Machine-learning estimates, not calculations

crystal & method & remark & ideal work of separation [J/m²] \\
\hline
film of NiSi(011) (Pnma) on MoTe₂(001) (P2₁/m) & estimated r²SCAN+rVV10 & - & 0.82 \\
P63/mmc Ru(10-10) on F-43m AlAs(100) & estimated r²SCAN+rVV10 & this method failed a lab check: work of separation & 3.32 \\
Pm-3m FeNi3(110) on Pm-3n W(100) & estimated r²SCAN+rVV10 & - & 5.38 \\
film of Pa(101) (I4/mmm) on ScAlN₂(100) (Pmc2₁) [wurtzite (11-20)] & estimated r²SCAN+rVV10 & this method failed a lab check: work of separation & 3.09 \\
film of YSi₂(101̄1) (P6/mmm) on RbO(011) (Immm) & estimated r²SCAN+rVV10 & this method failed a lab check: work of separation & 0.39 \\
film of Ti₂GaC(0001) (P6₃/mmc) on PtSi(100) (Pnma) & estimated r²SCAN+rVV10 & - & 4.48 \\
film of YGe(010) (Cmcm) on CuNbO₃(110) (C2/m) & estimated r²SCAN+rVV10 & this method failed a lab check: work of separation & 1.85 \\
film of W(110) (Im3̄m) on Li₃Sb(110) (Fm3̄m) & estimated r²SCAN+rVV10 & this method failed a lab check: work of separation & 2.48 \\
film of PtCoO₂(0001) (R3̄m) on Hf(0001) (P6₃/mmc) & estimated r²SCAN+rVV10 & - & 7.43 \\
film of Li(110) (Im3̄m) on Ca₂AsI(101̄1) (R3̄m) & estimated r²SCAN+rVV10 & this method failed a lab check: work of separation & 0.62 \\
Cmcm YGe(001) on P-3m1 ZrTe2(0001) & estimated r²SCAN+rVV10 & - & 0.89 \\
Fm-3m YH2(111) on P42/mnm MgF2(110) & estimated r²SCAN+rVV10 & this method failed a lab check: work of separation & 0.64 \\
Pnma PrScO3(100) on F-43m ZnSe(110) & estimated r²SCAN+rVV10 & - & 1.17 \\
film of Y₂C(0001) (R3̄m) on Hf₃Al₃C₅(0001) (P6₃/mmc) & estimated r²SCAN+rVV10 & - & 2.4 \\
film of La₂GeI₂(0001) (R3̄m) on CuAlS₂(110) (I4̄2d) & estimated r²SCAN+rVV10 & - & 0.21 \\
film of ZrCoBi(110) (F4̄3m) on Te(101̄0) (P3₁21) & estimated r²SCAN+rVV10 & - & 1.62 \\
film of Sr₂Nb₅O₉(001) (P4/mmm) on InGaO₃(112̄0) (P6₃/mmc) & estimated r²SCAN+rVV10 & this method failed a lab check: work of separation & 2.25 \\
film of Rh₂P(110) (Fm3̄m) on GeSe(100) (Pnma) & estimated r²SCAN+rVV10 & this method failed a lab check: work of separation & 1.22 \\
film of Pt₂B(0001) (P6₃/mmc) on AgScSe₂(0001) (P3̄m1) & estimated r²SCAN+rVV10 & this method failed a lab check: work of separation & 1.59 \\
film of ThRh₃(110) (Pm3̄m) on InS(101) (Pnnm) & estimated r²SCAN+rVV10 & this method failed a lab check: work of separation & 2.39 \\
HfSi₂(101) covered by Nb(110) & estimated r²SCAN+rVV10 & this method has passed no lab check, and failed one on pairs that react & 3.86 \\
film of GeTe(100) (Fm3̄m) on CuCl(100) (F4̄3m) & estimated r²SCAN+rVV10 & - & 0.49 \\
film of TmTl(111) (Pm3̄m) on VN(100) (Fm3̄m) & estimated r²SCAN+rVV10 & - & 1.85 \\
film of Ta₂Si(211) (I4/mcm) on CaTe(100) (Fm3̄m) & estimated r²SCAN+rVV10 & this method failed a lab check: work of separation & 1.12 \\